Predictions of a model fitted to DFT

silver metagermanate in P2₁2₁2₁, As-on-Ge substitution | ML-r²SCAN with HSE06 band edges (remark: further charges may be stable) | (+1/0) thermodynamic transition level above the valence band edge 1.24 eV
CdGa in R3̄m | ML-r²SCAN+rVV10 | estimated band-gap energy 0.00 eV